# Estimates from a network trained on simulations (not simulated directly)

With ML-r2SCAN, we obtain for orthorhombic Ti2Nb3Zn2 (Pbam) a formation energy of -0.08 eV per atom. Calculations on Sc7Sn3 (C2/m) with ML-r2SCAN yield a formation energy of -0.56 eV per atom. Calculations on tetragonal LiYNiF6 (P4_2nm) with ML-r2SCAN yield a formation energy of -3.39 eV per atom. With ML-r²SCAN+rVV10, we obtain for triclinic Ag2InAsSe4 (P1) a formation energy of -0.24 eV per atom. Calculations on orthorhombic ZnBe7O8 (Cmc2_1) with ML-optB88-vdW yield a formation energy of -2.74 eV per atom. With ML-r2SCAN, we obtain for BaNiPu2N4 (R-3) a formation energy of -1.06 eV per atom. With ML-r2SCAN, we obtain for orthorhombic Zr2Ti2Ga3Ba7 (Pma2) a formation energy of -0.11 eV per atom. With ML-r²SCAN+U, we obtain for Mn3Fe14Co3O36 (Pa-3) a formation energy of -1.53 eV per atom.